{"compound": "KBrCl₂", "space_group": "#14", "method": "ML-r²SCAN+rVV10", "mean electron effective mass [electron masses]": 3.5}
{"compound": "CrPoBr", "space_group": "#11", "method": "ML-r²SCAN+rVV10", "mean electron effective mass [electron masses]": 0.89}
{"compound": "Na2V4HO10", "space_group": "Amm2", "method": "ML-r²SCAN+U", "mean electron effective mass [electron masses]": 6.7}
{"compound": "Cu2Mg2O3", "space_group": "C2/m", "method": "ML-DFT-r2SCAN", "mean electron effective mass [electron masses]": 0.66}